Learned estimates of DFT results for materials that may not exist (not simulated directly):

At the ML-hybrid DFT (HSE06) level, In on Te's site in In2Te3 [C2/m] (remark: further charges may be stable) shows a (+/0) donor level above the valence band of 0.77 eV.

At the ML-RPBE level, the (116) surface of TiIn2 [I41/amd] shows a RPBE-calculated oxygen adsorption energy ΔE_O* of -1.79 eV.

At the ML-r²SCAN+rVV10 level, amorphous 72.4Al2O3·27.6TiO2 (remark: a learned potential made the glass) shows a formation energy per atom (E_form) of -3.25 eV/atom.

According to ML-DFT (r2SCAN), hexagonal Pt6Cu9Zn6Sc3Zr10 [P63/mmc] has an estimated Eg of 0.00 eV.

According to ML-HSE06 with spin–orbit coupling, the Ga0.625In0.375Sb/In0.125Al0.4375Ga0.4375Sb interface on InAs0.375Sb0.625(110) (remark: this method failed a lab check) has a barrier height for electrons going from the first layer to the second layer of 0.42 eV.

According to ML-DFT (r2SCAN), a dilute Te impurity in cubic Ni [Fm-3m] has a solution energy E_sol (elemental solute reference) of 0.73 eV.

According to ML-r²SCAN+rVV10, orthorhombic YbO2H2Cl [Pnma] has an effective mass of holes of 2.51 m0.

According to ML-DFT (r2SCAN), Sc4GeCSb [Cmcm] has a formation energy of -0.92 eV/atom.

According to ML-DFT (r2SCAN), orthorhombic ZnBi2B2O7 (1 0 0) [Pba2] has an adsorption energy E_ads of F at the r2SCAN level of 1.10 eV.

According to ML-DFT (r2SCAN), triclinic ScMg2Sr2LiN4 [P-1] has an ion-clamped dielectric constant (r²SCAN) of 5.44.

At the ML-r²SCAN+rVV10 level, K2SiSe3 [Cmc21] shows a G of 9.7 GPa.

According to ML-DFT (r2SCAN), monoclinic In2CdSe2S2 [C2] has a G of 16.1 GPa.

According to ML-GW (G0W0 from r²SCAN), monoclinic Lu2Ca2NaAsS4 [C2/m] has an estimated Eg of 1.66 eV.

At the ML-DFT (r2SCAN) level, amorphous Sb45Te31Se24 (remark: a learned potential made the glass) shows a static dielectric constant of 41.5.

According to ML-r²SCAN+rVV10, amorphous Mo75Lu25 oxynitride with 13% N (remark: a learned potential made the glass) has a Young's modulus of 73 GPa.

According to ML-r²SCAN+rVV10 on a learned potential's paths, Cl vacancy migration in orthorhombic Zn2TeO3Cl2 [Pccn] (ion charge: -1, path: the easiest) has a migration barrier of 0.70 eV.

According to ML-DFT (r2SCAN), tetragonal LuPO4 [I41/amd] has a high-frequency dielectric constant of 3.14.

At the ML-HSE06 with spin–orbit coupling level, the Ga0.8125Al0.1875P/AlP0.625As0.375 interface on GaAs(110) (remark: this method failed a lab check) shows a barrier height for electrons going from the first layer to the second layer of -0.19 eV.

According to ML-DFT (r2SCAN), neutral v_C in hexagonal Ni3C [P6322] (C-rich) has an energy of formation of 0.28 eV.

At the ML-DFT (r2SCAN) level, monoclinic Pb3Mo2O6I2 [C2/c] shows an effective mass of holes of 1.53 m0.

At the ML-DFT (r2SCAN) level, yttrium dihydride/gallium arsenide (110) shows an interfacial energy per unit area (γ_int) of -0.10 J m⁻².

At the ML-DFT (r2SCAN) level, cubic CsPo2O6 (1 0 0) [Fd-3m] shows a workfunction of 5.52 eV.

At the ML-DFT (r2SCAN) level, tetragonal Al2TeS4 (1 0 0) [I4/m] shows an E_vac − E_VBM of 6.32 eV.

At the ML-r²SCAN+rVV10 level, a-Mg45Te13Se42 (remark: a learned potential made the glass) shows a formation energy per atom (E_form) of -1.08 eV/atom.